These calculated values have been blurred a little, so none is exact

At the approximate HSE level, diffusion of interstitial arsenic in 4H-carborundum (+1 charge state, unpaired electrons: 2) (remark: If the spin changes on the way, to 0 unpaired electrons, the barrier in HSE06 could be as low as 3.06 eV) shows a migration energy barrier E_m parallel to the (0 0 1) plane of 2.88 eV.